Neither calculated nor measured, every value below is a machine-learned model's estimate of what the named method would find. Some random noise has been added.

Checked the surrogate HSE06 defect-defect binding energy for the 1NN complex of an extra F atom between lattice sites with the Cu interstitial in Ge (Fd-3m) (remark: all defects neutral) and got 1.10 eV.
The surrogate HSE06 result for the trap binding energy (last interstitial only, all species neutral, positive if trapped) of Mn at an interstitial site added to a vacancy decorated with three Bi on adjacent substitutional sites in germanium is about 1.1 eV.
For the complex formed when interstitial Al joins the vacancy-centred B3V cluster in Ge (Fd-3m), the interstitial detachment energy (cost of moving the added interstitial far from the cluster, all species neutral) at the surrogate HSE06 level of theory is 5.7 eV.
In this work, the full dissociation energy (cost of separating the cluster into a vacancy and individual dopants, all neutral) for a cluster of one Ga and two Be substituted next to a vacancy in germanium at the surrogate HSE06 level is 1.6 eV.
The short answer is that the surrogate HSE06 pairwise binding energy for the first-neighbour pair formed by one Zr atom in place of a host Si atom and the La-on-Si substitution in Si (remark: all defects neutral) is 2.69 eV.
Within surrogate HSE06, the pair stabilization energy (energy saved by combining two neutral defects into a neutral complex) for the Ti_i defect directly beside the O-on-Ge substitution in germanium comes to about 3.2 eV.
Within the surrogate HSE06 approximation, the binding energy of the added interstitial for the vacancy-centred Te3V cluster in silicon after capturing an interstitial Li atom (remark: all defects neutral) takes the value about 1.21 eV.
Entry for SiGe with Li substituting for Si sitting right next to a single Zn interstitial: surrogate HSE06 binding energy (energy released when two neutral defects form a neutral pair) = about 3.7 eV.
In surrogate HSE06, the vacancy-dopant cluster binding energy (amount by which the neutral cluster lies below all its isolated neutral parts) associated with a vacant site bordered by one Zn and one Be in substitutional positions in Si is 3.4 eV.
Surrogate HSE06 puts the incremental interstitial binding energy for the H_i defect trapped by a dopant-vacancy complex of composition GeV in Si (Fd-3m) (remark: all defects neutral) at 2.7 eV.
With exchange and correlation described by surrogate HSE06, the vacancy-dopant cluster binding energy (amount by which the neutral cluster lies below all its isolated neutral parts) for the Sn2Sb2V cluster in germanium is 4.2 eV.
Evaluating the binding energy (neutral pair relative to its separate neutral parts, positive if bound) for Mo occupying one Si site paired with substitutional Bi at nearest-neighbour distance in Si with surrogate HSE06 gives about 1.7 eV.
With the surrogate HSE06 functional, the total cluster binding energy for a vacant site bordered by two Te in substitutional positions in germanium (remark: all defects neutral) works out to 5.10 eV.
The surrogate HSE06 value of the binding energy for a single S atom replacing Si directly beside the Mg_Si substitutional defect in SiGe (F-43m) (remark: all defects neutral) is about 1.5 eV.
Going by surrogate HSE06, the interstitial detachment energy (cost of moving the added interstitial far from the cluster, all species neutral) for an interstitial Ta atom bound to the vacancy-centred Sb3V cluster in Si (Fd-3m) should be 1.8 eV.
For the binding energy (cost of moving the two defects far apart, all species neutral) of the first-neighbour pair formed by a substitutional Cu atom and substitutional Ge on the Si site in Si (Fd-3m), surrogate HSE06 yields 0.0 eV.
For reference, the surrogate HSE06 binding energy (neutral pair relative to its separate neutral parts, positive if bound) for SiGe, ordered as zinc blende (the real alloy is random) containing O at an interstitial site and the S_i defect as nearest neighbours is 0.9 eV.
We consider the nearest-neighbour pair of Au on the Ge sublattice and the Se_Ge substitutional defect in SiGe, ordered as zinc blende (the real alloy is random), for which the surrogate HSE06 association energy (energy released on pairing, with all species neutral) is 1.3 eV.
